Q: What does ML-r²SCAN give for Rb9Ca6Cu3RuO14 in P2_1/c?
A: The shear modulus is 25 GPa.

Task: estimate the ML-r2SCAN+rVV10 result for NaGaGeAs2 in R3m.
Answer: shear modulus 28 GPa